{"compound": "amorphous germanium-tellurium-selenium (20 at.% Ge, 17 at.% Te and 63 at.% Se)", "method": "ML-r2SCAN+rVV10", "remark": "a learned potential made the glass", "formation energy [eV/atom]": -0.09}